These calculated values have been blurred a little, so none is exact

1. alpha-Al2O3 in #167, vacancy–carbon complex (Vac_O–C_O): approximate HSE transition level above valence band (0/-1) 5.18 eV
2. c-In2O3, nitrogen–fluorine complex (N_O–F_O): approximate HSE (remark: F_O–N_O(+5) may not be converged) transition level above valence band (+5/+4) 0.75 eV
3. 4H-SiC, oxygen–carbon complex (O_C–C_Si): approximate HSE transition level above valence band (+1/0) 2.35 eV
4. alpha-quartz SiO2 in #154, nitrogen–boron complex (N_O–B_Si): approximate HSE transition level above valence band (+1/0) 2.43 eV
5. zircon-type ZrSiO4, hydrogen–phosphorus complex (H_i–P_Si): approximate HSE transition level above valence band (+2/0) 3.8 eV
6. monoclinic ZrO2 in P21/c, vacancy of Zr next to interstitial H: approximate HSE (remark: the host may rearrange around v_Zr–H_i(0)) transition level above valence band (0/-3) 1.96 eV
7. zinc-blende GaAs in F-43m, As on Ga's site next to O on As's site: approximate HSE (remark: at or just beyond a band edge in HSE06) transition level above valence band (-1/-3) 1.34 eV
8. C in #227, interstitial hydrogen atom: approximate HSE transition level above valence band (+1/0) 1.46 eV
9. AlN, titanium–hafnium complex (Ti_Al–Hf_Al): approximate HSE (remark: at or just beyond a band edge in HSE06) transition level above valence band (-1/-2) 5.74 eV
10. zinc-blende SiGe in F-43m, vacancy of Si next to interstitial H, an ordered alloy: approximate HSE transition level above valence band (+1/0) 0.02 eV
11. β-Si3N4, vacancy–hafnium complex (Vac_N–Hf_Si): approximate HSE transition level above valence band (-1/-2) 4.87 eV
12. α-SnO, nitrogen–gallium complex (N_O–Ga_Sn): approximate HSE transition level above valence band (0/-2) 0.84 eV
13. ordered Hf0.5Zr0.5O2 in #7, nitrogen–gallium complex (N_O–Ga_Hf), an ordered alloy: approximate HSE transition level above valence band (+3/+2) 1.53 eV
14. beta-Ga2O3 in #12, silicon–nitrogen complex (Si_Ga–N_O): approximate HSE (remark: N_O–Si_Ga(+5) is lower with its parts further apart; N_O–Si_Ga(+5) has rearranged away from the named sites; the host may rearrange around N_O–Si_Ga(+5); N_O–Si_Ga(+5) may not be converged) transition level above valence band (+5/+2) 0.79 eV
15. monoclinic HfO2 in P21/c, Si on Hf's site next to interstitial N: approximate HSE (remark: the host may rearrange around Si_Hf–N_i(-3)) transition level above valence band (-1/-3) 3.67 eV
16. molybdenite (MoS2) in #194, substitutional nitrogen on the sulfur site: approximate HSE transition level above valence band (0/-1) 0.05 eV
17. CuAu-type In0.5Ga0.5As, indium vacancy defect, an ordered alloy: approximate HSE (remark: v_In can rearrange into a lower defect) transition level above valence band (0/-1) -0.48 eV
18. hafnon (HfSiO4), lanthanum–lanthanum complex (La_Hf–La_Hf): approximate HSE transition level above valence band (0/-1) 0.41 eV
19. ZnSe, zinc vacancy defect: approximate HSE transition level above valence band (0/-1) 0.55 eV